Machine-learning estimates, not calculations

| Compound | Method | Remark | Result |
|---|---|---|---|
| Fm-3m LaMg3(111) on Fm-3m ZrN(100) | ML-predicted r2SCAN+rVV10 | - | ideal work of separation (W_sep) 1.74 J m-2 |
| Pm-3m ZrRh3(111) on Pm-3m ScPt3(111) | ML-predicted r2SCAN+rVV10 | - | ideal work of separation (W_sep) 4.94 J m-2 |
| cubic LaCd(110)/bcc Ta(110) | ML-predicted r2SCAN+rVV10 | - | ideal work of separation (W_sep) 2.66 J m-2 |
| cubic ScPt(110)/cubic GaP(110) | ML-predicted r2SCAN+rVV10 | this method failed a lab check: work of separation | ideal work of separation (W_sep) 1.75 J m-2 |
| brownmillerite Ba2In2O5(100)/cubic GaSb(100) | ML-predicted r2SCAN+rVV10 | - | ideal work of separation (W_sep) 3.17 J m-2 |
| orthorhombic Cr3C2(001)/tetragonal BiOBr(001) | ML-predicted r2SCAN+rVV10 | this method failed a lab check: work of separation | ideal work of separation (W_sep) 0.84 J m-2 |
| Ca(001) coating on orthorhombic perovskite-structured YAlO3(010) | ML-predicted r2SCAN+rVV10 | this method failed a lab check: a work of adhesion's change between two substrates | separation work 2.68 J m-2 |
| orthorhombic Ti9Se2(010)/orthorhombic CaTiO3(010) | ML-predicted r2SCAN+rVV10 | this method failed a lab check: work of separation | ideal work of separation (W_sep) 2 J m-2 |
| hexagonal Ti(10-10)/tetragonal CoPt(001) | ML-predicted r2SCAN+rVV10 | - | ideal work of separation (W_sep) 5.71 J m-2 |
| hexagonal Hf5Si3(0001)/orthorhombic PbBr2(001) | ML-predicted r2SCAN+rVV10 | this method failed a lab check: work of separation | ideal work of separation (W_sep) 1.79 J m-2 |
| fcc Rh(110)/monoclinic Hf2Te(001) | ML-predicted r2SCAN+rVV10 | - | ideal work of separation (W_sep) 3.21 J m-2 |
| fcc Pt(110)/monoclinic Ni3Sn4(100) | ML-predicted r2SCAN+rVV10 | - | ideal work of separation (W_sep) 4.07 J m-2 |